(100)-oriented LaY3O6 surface (space group C2) / ML-RPBE / energy of oxygen adsorption with the revised Perdew–Burke–Ernzerhof (RPBE) functional 1.48 eV
Cu2TiSn (space group I4/mmm), (310) surface / an ML model of the study of adsorption in HSE06 (starting from r2SCAN's structures) / E_ads(H) from HSE06 -0.62 eV
(210)-oriented TaIrSi surface (space group Pnma) / an ML model of the study of adsorption in HSE06+D4 (starting from r2SCAN's structures) / energy of adsorption of hydrogen from D4-corrected HSE06 -0.87 eV
(231)-oriented NbRhSi surface (space group Ima2) / ML-RPBE / energy of nitrogen adsorption with the revised Perdew–Burke–Ernzerhof (RPBE) functional -1.34 eV
(0001)-oriented Ag3Ca2 surface (space group R-3m) / ML-RPBE / energy of nitrogen adsorption with the revised Perdew–Burke–Ernzerhof (RPBE) functional 0.09 eV
Mn4GaSnC2 (space group P-6m2), (0001) surface / ML-RPBE / energy of hydrogen adsorption with the revised Perdew–Burke–Ernzerhof (RPBE) functional -0.67 eV
(001)-oriented Rh4Be3 surface (space group I4/mmm) / ML-RPBE / energy of hydrogen adsorption with the revised Perdew–Burke–Ernzerhof (RPBE) functional -0.40 eV
(10-1)-oriented VFe6Ag5 surface (space group P2/m) / ML-RPBE / ΔE_ads(CO) at the RPBE level -1.14 eV
AgCuZnSiSe4 (space group Pna21), (001) surface / ML-RPBE / energy of chlorine adsorption with the revised Perdew–Burke–Ernzerhof (RPBE) functional 0.42 eV
YMgRh6 (space group P4/mmm), (101) surface / ML-RPBE / energy of nitrogen adsorption with the revised Perdew–Burke–Ernzerhof (RPBE) functional -0.65 eV
(11-26)-oriented Pt6GaSb surface (space group Fm-3m) / ML-RPBE / ΔE_ads(OH) at the RPBE level 0.33 eV
(103)-oriented LaIr2B2N surface (space group I4/mmm) / an ML model of the study of adsorption in HSE06 (starting from r2SCAN's structures) / CH3 adsorption energy (HSE06) -0.02 eV
YSb3Se6 (space group P21/m), (10-1) surface / an ML model of the study of adsorption in HSE06+D4 (starting from r2SCAN+rVV10's structures) / energy of adsorption of CO from the D4-corrected HSE06 hybrid functional -0.29 eV
(010)-oriented W3Mo9Ge4 surface (space group Pm) / an ML model of the study of adsorption in HSE06+D4 (starting from r2SCAN's structures) / energy of adsorption of hydrogen from D4-corrected HSE06 -1.13 eV
(11-22)-oriented Zr5In3Ga surface (space group P6_3/mcm) / an ML model of the study of adsorption in HSE06 (starting from r2SCAN's structures) / E_ads(H) from HSE06 -1.25 eV
(0001)-oriented TaSe2 surface (space group R3m) / ML-RPBE / energy of nitrogen adsorption with the revised Perdew–Burke–Ernzerhof (RPBE) functional 1.92 eV